In place of calculations or measurements, all entries below give a machine-learned model's estimate of what the named method would yield. Some random noise has been added.

The surrogate r²SCAN data give the energy of segregation (dopant at the optimal interface site minus dopant in the semiconductor) for an interface between Pt7Cu and Si(110) containing an interstitial Fe atom (remark: an idealized interface) as -1.85 eV.
With exchange and correlation described by surrogate HSE, the pairing energy (> 0 is attractive) for neutral pair from neutral constituents for a complex of a substitutional silver impurity at the strontium site and a titanium vacancy defect (AgSr–VTi) in tetragonal TiSrO3 is about -0.50 eV.
The trap binding energy (last interstitial only, all species neutral, positive if trapped) for one Na atom in an interstitial position bound to a monovacancy with three Ga substituted in its first shell in Si, according to surrogate HSE, is 2.5 eV.
Surrogate HSE puts the defect binding energy (pair and separate parts all uncharged, positive means bound) for Y occupying one W site directly beside Br on the S sublattice in 1L WS2 at about 2.2 eV.
System: the Pb(001)/LiNbO3(11-20) stack with H at a dose of 8.6e14 cm^-2 between the layers (remark: this method failed a lab check: a work of adhesion's change between two substrates); functional: surrogate r²SCAN+rVV10; separation energy per unit area (after relaxation, impurity kept on the side that minimizes the energy): 0.41 J m-2.
The surrogate r²SCAN value of the interfacial segregation energy (energy at the preferred interface site, taking the semiconductor interior as zero) for a single N interstitial at an interface site in the EuSi2 (ThSi2 type)/Si(001) stack (remark: an idealized interface) is -3.07 eV.
In the surrogate HSE description of the arsenic-copper pair (As<sub>Si</sub>–Cu<sub>i</sub>) in zinc-blende Si<sub>0.5</sub>Ge<sub>0.5</sub> (an ordered alloy), the pair binding energy (positive if bound) for neutral pair from neutral constituents is 0.73 eV.
Result for B substituting for Si at the Si(111) face beneath a layer of V4As3 (remark: an idealized interface), surrogate r²SCAN level, segregation energy (best interface site versus semiconductor bulk, negative values favour pile-up): about -0.7 eV.
